{"formula": "CuSiAsTe", "sg": "P-3m1", "case": "(0001) surface", "xc": "an ML model of the study of adsorption in HSE06+D4 (starting from r²SCAN+rVV10's structures)", "adsorption energy of HCOO by HSE06+D4 [eV]": -0.42}
{"formula": "UCsNi2H6", "sg": "Amm2", "case": "(102) surface", "xc": "ML-RPBE", "adsorption energy of N by RPBE [eV]": -0.74}